Surrogate-model predictions

According to surrogate HSE06, the C–Li complex (C<sub>i</sub>–Li<sub>i</sub>) in HfO<sub>2</sub> in Pca2<sub>1</sub>, #29 has a binding energy (positive if they attract) (between neutral defects) of 2.37 eV.